# Machine-learning estimates for possibly hypothetical materials

| crystal | symmetry | method | result |
|---|---|---|---|
| Al₃Co₃CuB₉W₉ | No. 63 | ML-r²SCAN | reflectance at 550 nm 53.5 % |
| InZnSeI | No. 156 | ML-r2SCAN+rVV10 | splitting of the top two valence bands 0.966 eV |